Values estimated by a neural network (not simulated directly):

Formula, Functional, Remark, W_sep [J/m²]
interface between Sc (0001) and LiTaO₃ (10−10) (lithium niobate type), ML-r2SCAN+rVV10, this method failed a lab check, 2.51